Machine-learning estimates, not calculations

Calculations on V(110) on a Nb<sub>2</sub>C(01−12) substrate with surrogate r2SCAN+rVV10 (remark: this method has passed no lab check, and failed one on pairs that react) yield an ideal work of separation of 4.29 J/m^2. Calculations on Cd(0001) on a Ta-terminated tungsten carbide-type TaN(10−11) substrate with surrogate r2SCAN+rVV10 (remark: this method has passed no lab check, and failed one on pairs that react) yield an ideal work of separation of 2.43 J/m^2. With surrogate r2SCAN+rVV10, we obtain for hexagonal NbSi<sub>2</sub>(0001) with a cubic BaMoO<sub>3</sub>(111) overlayer an ideal work of separation of 3.44 J/m^2. With surrogate r2SCAN+rVV10, we obtain for P63/mmc Cr2AlC(0001) on Fm-3m PbSe(110) (remark: this method failed a lab check: work of separation) an ideal work of separation of 2.34 J/m^2.